Output of a DFT surrogate for real and hypothetical materials (not calculations)

ML-r²SCAN gives the (11-1) surface of SrSn3Se4 (space group Pm) a specific surface energy of 0.29 J/m2. ML-HSE gives Se on P's site in AgGa2PSe2 (space group I-4m2) (remark: further charges may be stable) a (+/0) defect level above the top of the valence band of 1.26 eV. ML-r²SCAN predicts that a-B$_{9}$Co$_{87}$Ge$_{4}$ (remark: a learned potential made the glass) has a gravimetric density of 8.67 g/cc. ML-r²SCAN predicts that SnGeSe4 (space group P21212) has an optical dielectric constant calculated with r2SCAN of 6.79. ML-r2SCAN+rVV10 predicts that C2/m CuAl(001) on Fd-3m Si(100), fit 3 (remark: this method failed a lab check) has a W$_{sep}$ of 2.44 J/m2. ML-r²SCAN gives Li$_{2}$FeSiS$_{4}$ (space group Pmn2$_{1}$, #31) a hole effective mass m$_{p}$* of 14.5 mₑ. ML-r²SCAN predicts that melt-quenched amorphous Hf$_{0.73}$Si$_{0.21}$Ta$_{0.06}$O$_{2.03}$ (remark: a learned potential made the glass) has a total dielectric constant (electronic + ionic) of 14.7. ML-r2SCAN+rVV10 predicts that cubic Ti$_{3}$AlN (100)/orthorhombic cadmium diphosphide (100) (remark: this method failed a lab check) has a W$_{sep}$ of 1.88 J/m2.